{"compound": "Ag2SrSiTe3Se", "space_group": "Cm, no. 8", "method": "ML-r²SCAN+rVV10", "distance to the next valence band [eV]": 1.168}